# A fitted model's guesses for real and hypothetical materials

| formula | space group | functional | effective mass of holes [m_e] |
|---|---|---|---|
| Si2C3H6Cl4 | P-1 | ML-r²SCAN+rVV10 | 5 |